Approximate values from a learned model for real and hypothetical materials (not calculations)

ThLa9Te7S4 (No. 62) | ML-r²SCAN+rVV10 | width of hyperbolic range: 0.000 eV
MnZr2Mg (No. 123) | ML-DFT (r2SCAN) | elastic constant (C13): 54 GPa
Ca2GaTi (P21/m) | ML-DFT (r2SCAN) | hydrostatic bulk modulus: 37 GPa
TaN(10-10) (P-62m)/TaN(11-20) (P-62m) | ML-r²SCAN+rVV10 | contact potential: -1.92 eV